Neural-network predictions (not simulated directly)

double perovskite Ca₂NiWO₆, Ca and Ni on each other's sites, charge: 0
functional: ML-r2SCAN+U
formation energy of a pair of neighbouring anti-site defects: 1.66 eV

K₃Mo₄O₁₃F·3H₂O (P1̄, no. 2)
functional: ML-HSE06
electronic part of the relative permittivity (εel): 2.81

Pd₂InSi(011) (Pnma, no. 62)
functional: ML-r2SCAN
electron work function: 4.26 eV

MgGaGeAs₃ (Cm, no. 8), Sb dopant on a Ge site, under the most favorable growth conditions for the defect
functional: ML-r2SCAN+rVV10 with HSE06 band edges
remark: further charges may be stable
formation energy (EF = Eg/2): 0.63 eV

Si₂SeS₃ (Cm, no. 8), Ga dopant on a Si site, under the most favorable growth conditions for the defect
functional: ML-r2SCAN+rVV10 with HSE06 band edges
remark: further charges may be stable
formation energy (EF = Eg/2): 0.50 eV

amorphous silicon boron germanium tantalum oxynitride (Si₀.₂₉B₀.₂₉Ge₀.₂₆Ta₀.₁₆O₀.₅₄₄N₀.₉₂₇)
functional: ML-r2SCAN
remark: a learned potential made the glass
static dielectric constant ε0: 9.5

Ac₃PrSe₆ (P1, no. 1)
functional: ML-r2SCAN
remark: 4f levels left out
predicted band gap: 2.06 eV

Zn₄Sn₃WP₁₆O₄₈ (P1, no. 1)
functional: ML-r2SCAN
shear modulus G: 21.4 GPa

Li₂LaInSe₄ (I4̄2m, no. 121)
functional: ML-r2SCAN
optical dielectric constant calculated with r2SCAN: 6.53

Sn(101) contact to 1L PtSe₂
functional: ML-r2SCAN+rVV10 with HSE06 band edges
remark: this method failed a lab check
Schottky barrier to the conduction band: 0.73 eV

Ca₀.₅Sr₀.₅SnO₃–CaSnO₃ heterointerface on a (001) LaScO₃ substrate
functional: an ML model of a dielectric-dependent hybrid + SOC
remark: this method failed a lab check
VBO (Sr₀.₅Ca₀.₅SnO₃ − CaSnO₃): 0.02 eV

Ba₄Hf₃O₁₀ (I4/mmm, no. 139)
functional: ML-r2SCAN
electronic part of the relative permittivity (εel): 4.19

Ba₂H₃Cl (P3̄m1, no. 164)
functional: ML-r2SCAN
remark: without LO-TO splitting
highest optical phonon frequency at Γ: 911 cm⁻¹

Hf₅Ti₇O₂₄ (Pc, no. 7)
functional: ML-r2SCAN
effective mass (holes): 5.9 m_e

In0.1875Ga0.8125N/In0.25Al0.75N on GaN(0001)
functional: ML-HSE06 + SOC
remark: this method failed a lab check
VBO (In₀.₁₈₇₅Ga₀.₈₁₂₅N − In₀.₂₅Al₀.₇₅N): 0.38 eV

a-Ge₀.₈₆Sc₀.₁₄Ox
functional: ML-r2SCAN
remark: a learned potential made the glass
static dielectric constant ε0: 7.33

CoLu on amorphous HfO2
functional: ML-r2SCAN
remark: a learned potential made the glass; this method failed a lab check
EWF: 3.38 eV

GaSb (P6₃mc, no. 186), Mg dopant on a Ga site
functional: ML-HSE06
remark: further charges may be stable
donor level (0/+1) above Ev: 0.01 eV

a-Sb₀.₆₄S₀.₃₆
functional: ML-r2SCAN
remark: a learned potential made the glass
static dielectric constant ε0: 34.5

CsBeBr₃ (C2/m, no. 12)
functional: ML-r2SCAN+rVV10
effective mass (holes): 3.6 m_e

PrCuSn₇O₁₆ (P4₂/mnm, no. 136), Cl dopant on an O site, under the most favorable growth conditions for the defect
functional: ML-r2SCAN with HSE06 band edges
remark: further charges may be stable
formation energy (EF = Eg/2): 2.19 eV

Ta₃SnI₇(101̄0) (P6₃mc, no. 186)
functional: an ML model of the study of adsorption in HSE06+D4 (starting from r2SCAN+rVV10's structures)
HSE06-D4 Ead of H: 0.24 eV

Zn3RuSe8 (R-3), Dy on Ru's site
functional: ML-DD-RSH-CAM
remark: further charges may be stable; 4f levels left out
donor level (0/+1) above Ev: 0.37 eV

a-SiTiOx (Si:Ti = 65:35)
functional: ML-r2SCAN
remark: a learned potential made the glass
formation energy per atom (ΔEf): -2.94 eV per atom

a-Se₀.₅₂Sb₀.₃₂Ge₀.₁₆
functional: ML-r2SCAN+rVV10
remark: a learned potential made the glass
ρ: 5.08 g/cm3

RbNbOF₄ (P2₁/c, no. 14)
functional: ML-r2SCAN
remark: without LO-TO splitting
highest optical phonon frequency at Γ: 924 cm⁻¹

RuO3 (P21212), (001) surface
functional: ML-RPBE
DFT-RPBE adsorption energy E_ads of Cl: 0.77 eV

AlAs–In₀.₀₆₂₅Al₀.₉₃₇₅Sb heterointerface on a (001) In₀.₁₈₇₅Ga₀.₈₁₂₅P substrate
functional: ML-HSE06 + SOC
remark: this method failed a lab check
VBO (AlAs − Al₀.₉₃₇₅In₀.₀₆₂₅Sb): -1.37 eV

KPt₂Si (I4̄2d, no. 122)
functional: ML-HSE06
predicted band gap: 0.00 eV

a-ZrSiOx (Zr:Si = 66:34)
functional: ML-r2SCAN with HSE06's shift
remark: a learned potential made the glass; this method failed a lab check
predicted optical gap E_opt from Tauc extrapolation: 5.36 eV

a-Zr₀.₇Lu₀.₁₅P₀.₁₅Ox
functional: ML-r2SCAN+rVV10
remark: a learned potential made the glass
elastic modulus: 116 GPa

Cs₂TiO(P₂O₇) (Pnma, no. 62), Ti vacancy defect
functional: ML-HSE06
remark: further charges may be stable
donor level (0/+1) above Ev: 1.48 eV